Estimates for ideal, clean interfaces

We ran ML-r2SCAN+rVV10 on P-3m1 Ho2O2Se(0001) on C2/c BiO2(111) and found that its work of separation is 1.77 J/m².
When tetragonal BiOCl(001)/cubic LaP(100) is calculated with ML-r2SCAN+rVV10, the work of separation is 0.38 J/m².
When Im-3m Fe(110) on R-3c IrF3(10-14) is calculated with ML-r2SCAN+rVV10 (remark: this method failed a lab check: work of separation), the work of separation is 3.17 J/m².
When tetragonal FePt(100)/hexagonal CdSe(11-20) is calculated with ML-r2SCAN+rVV10 (remark: this method failed a lab check: work of separation), the work of separation is 1.21 J/m².